Estimates, from a fitted model

compound | ML-estimated static dielectric constant
YbYO3 19
Bi0.63Y0.37VO4 29
TeF6 3.9
Ni5Ta3SbO15 16
CaGe2(BO4)2 8.0
Na2V4NiO12 9
CaNb4O11 41
Bi2PbS3.97Se0.03 120